To the reader: each result here is what a machine-learned model estimates the named functional would give, not a calculation or measurement. Some random noise has been added.

With the estimated hybrid DFT (HSE06) functional, the Eb for neutral pair from neutral constituents (energy cost of separating the pair) for a Nb substitutional adjacent to an interstitial Zn atom (Nb_Si–Zn_i) in diamond cubic elemental silicon works out to 3.4 eV.
The estimated hybrid DFT (HSE06) data give the interstitial trapping energy (energy before capture minus energy after, neutral charge states throughout) for the Al interstitial attached to the vacancy-dopant cluster Sn2V in diamond-cubic Ge (Fd-3m) as 4.4 eV.
In the case of a dopant-vacancy complex of composition Bi2SV in Si (silicon) (remark: all defects neutral), the total cluster binding energy from estimated hybrid DFT (HSE06) is 6.70 eV.
For reference, the estimated hybrid DFT (HSE06) E_bind (> 0 is attractive) for neutral defects for S on Si's site next to interstitial Hf in zinc-blende SiGe (F-43m, an ordered alloy) is 2.1 eV.
According to estimated hybrid DFT (HSE06), the pairing energy (neutral defects, > 0 is attractive) for a defect pair of substitutional zirconium and a sodium interstitial defect (Zr_{Ge}–Na_{i}) in germanium (Ge) equals about 0.72 eV.
Density functional theory with estimated hybrid DFT (HSE06) puts the binding energy E_b (neutral defects, > 0 is attractive) for the palladium–palladium complex (Pd_Si–Pd_i) in Si-I at about 1.94 eV.
The estimated hybrid DFT (HSE06) prediction for the pair binding energy for neutral pair from neutral constituents (positive if bound) of a defect pair of substitutional Nb and Ag at an interstitial site in Si (silicon) is 2.60 eV.
Estimated hybrid DFT (HSE06) puts the interstitial binding energy (relative to the existing neutral cluster and a distant neutral interstitial, positive if bound) for the Bi2V complex in Si after capturing one Ni atom in an interstitial position at 2.08 eV.
Property: binding energy of the complex for neutral defects (energy cost of separating the pair); system: an Au interstitial defect complexed with Ga substituting for Si in zinc-blende SiGe (ordered arrangement of the alloy atoms); estimated hybrid DFT (HSE06) value: 1.1 eV.
